# Properties predicted by machine learning for known or invented materials

| crystal | method | remark | density [g/cm³] |
|---|---|---|---|
| a-Ba₂₁Se₇₉ | ML-r2SCAN+rVV10 | a learned potential made the glass | 4.78 |
| amorphous 64.9ZnO-30.4SiO₂-4.7Al₂O₃ (mol%) | ML-r2SCAN+rVV10 | a learned potential made the glass | 4.17 |
| a-Bi₁₄Si₇₀Te₁₆ | ML-r2SCAN+rVV10 | a learned potential made the glass | 4.33 |
| a-Si₀.₅₁B₀.₄₉O₀.₉₃₃N₀.₅₄₈ | ML-r2SCAN+rVV10 | a learned potential made the glass | 2.23 |
| amorphous Al63Bi37 oxide | ML-r2SCAN+rVV10 | a learned potential made the glass | 5.79 |
| amorphous 78.1SiO₂-17.7BaO-4.2Y₂O₃ (mol%) | ML-r2SCAN+rVV10 | a learned potential made the glass | 3.19 |
| amorphous 76Ta₂O₅-24Ga₂O₃ (mol%) | ML-r2SCAN+rVV10 | a learned potential made the glass | 7.00 |
| a-As₁₂Ge₁₁Te₆₁Se₁₆ | ML-r2SCAN+rVV10 | a learned potential made the glass | 5.25 |
| amorphous 68La₂O₃-32Ta₂O₅ (mol%) | ML-r2SCAN+rVV10 | a learned potential made the glass | 6.96 |
| Co₄₀B₂₉Y₂₆Sc₅ metallic glass | ML-DFT (r2SCAN) | a learned potential made the glass | 5.83 |
| amorphous Al64Si36 oxynitride with 35% N | ML-r2SCAN+rVV10 | a learned potential made the glass | 2.99 |
| amorphous Ba77La23 oxide | ML-r2SCAN+rVV10 | a learned potential made the glass | 5.57 |